ML estimates for possibly hypothetical materials (not calculations):

At the ML-r²SCAN level, PbB12H12 (P31c) (remark: without LO-TO splitting) shows a highest phonon wavenumber at q = 0 (without LO–TO splitting) of 2712 1/cm.